Machine-learning estimates (not first-principles results)

Task: estimate the ML-r²SCAN result for In₇Ge₂Te₂ in Imm2.
Answer: worst-axis ρ0λ 55 ×10⁻¹⁶ Ω m²

Task: estimate the ML-r²SCAN result for Mg₄PdSb in C2/m.
Answer: worst-axis ρ0λ 28.1 ×10⁻¹⁶ Ω m²

Task: estimate the ML-r²SCAN+rVV10 result for TiPt₂TeI₂ in P2₁/m.
Answer: worst-axis ρ0λ 418 ×10⁻¹⁶ Ω m²

Q: What does ML-r²SCAN give for ErZnSc in P-62m?
A: The worst-axis ρ0λ is 75 ×10⁻¹⁶ Ω m².

Q: What does ML-r²SCAN give for In₈Pd₃Rh₉Au₈ in Pmm2?
A: The worst-axis ρ0λ is 28.8 ×10⁻¹⁶ Ω m².

Q: What does ML-r²SCAN give for Ni₅Pd₃ in Cmmm?
A: The worst-axis ρ0λ is 8.0 ×10⁻¹⁶ Ω m².

Task: estimate the ML-r²SCAN+rVV10 result for La4AsS2 in Cmcm.
Answer: worst-axis ρ0λ 53 ×10⁻¹⁶ Ω m²

Task: estimate the ML-r²SCAN result for Ca₂Au₃InMn₄ in P4̄m2.
Answer: worst-axis ρ0λ 37.3 ×10⁻¹⁶ Ω m²